Surrogate-model predictions

Formula & Method & Remark & Work of separation [J/m²] \\
\hline
Be(0001)/NiSi(011) stack & ML-r2SCAN+rVV10 & this method has passed no lab check, and failed one on pairs that react & 2.72 \\
AgMg(110) on CaSnO3(001) (orthorhombic perovskite structure) & ML-r2SCAN+rVV10 & this method failed a lab check: a work of adhesion's change between two substrates & 1.8 \\
KAlF$_4$(001) covered by ZnGa$_2$Se$_4$(100) & ML-r2SCAN+rVV10 & - & 0.09 \\
rhombohedral MoS$_2$(0001) covered by CaIr$_2$P$_2$(0001) & ML-r2SCAN+rVV10 & - & 0.67 \\
Y$_3$Ge$_4$(001) covered by ScPd$_3$(111) & ML-r2SCAN+rVV10 & - & 2.58 \\
OsSb$_2$(110) covered by AuI(001) & ML-r2SCAN+rVV10 & - & 0.31 \\
Fm-3m TiC(100) on I-42d SiO2(001) & ML-r2SCAN+rVV10 & this method failed a lab check: work of separation & 1.68 \\
cubic CdSe(100) covered by MgPd(100) & ML-r2SCAN+rVV10 & this method failed a lab check: work of separation & 1.75 \\
Cu$_2$ZnSiTe$_4$(001) covered by Pb$_2$OClF(010) & ML-r2SCAN+rVV10 & - & 0.44 \\
MoP(0001) covered by Cu$_2$SnTe$_3$(101) & ML-r2SCAN+rVV10 & - & 2.83 \\
R-3m PtCoO2(0001) on R-3m MgB9N(0001) & ML-r2SCAN+rVV10 & this method failed a lab check: work of separation & 5.82 \\
CuSbS$_2$(001) covered by CaZn$_2$As$_2$(10$\bar{1}$1) & ML-r2SCAN+rVV10 & - & 0.6 \\